crystal  space group  method  predicted direct-gap volume deformation potential aV [eV]
Ag2Ca3LiSc3Se9  P1, No. 1  ML-r²SCAN  2.42